Estimates for ideal, clean interfaces

We ran surrogate r2SCAN+rVV10 on Fm-3m HfC(100) on I41md NbP(001) and found that its W_sep is 5.19 J/m^2. When the tetragonal Bi2O2Se(112)/α-CdP2(100) interface is calculated with surrogate r2SCAN+rVV10, the W_sep is 0.81 J/m^2. When the cubic Xe(100)/tetragonal InGaSb2(100) [zincblende (110)] interface is calculated with surrogate r2SCAN+rVV10, the W_sep is 0.17 J/m^2. When the tetragonal YSi2(103)/B2 HoMg(100) interface is calculated with surrogate r2SCAN+rVV10, the W_sep is 2.48 J/m^2. When P21/m Ir4Si5(001) on Pm-3m TmMg(100) is calculated with surrogate r2SCAN+rVV10, the W_sep is 3.79 J/m^2. When F-43m ZnSe(100) on Fm-3m LiF(100) is calculated with surrogate r2SCAN+rVV10, the W_sep is 0.37 J/m^2. We ran surrogate r2SCAN+rVV10 on the tetragonal NbPd3(112)/orthorhombic ScSi(001) interface and found that its W_sep is 3.09 J/m^2. When Immm Ti3B4(001) on Fm-3m InTe(100) is calculated with surrogate r2SCAN+rVV10, the W_sep is 2.11 J/m^2.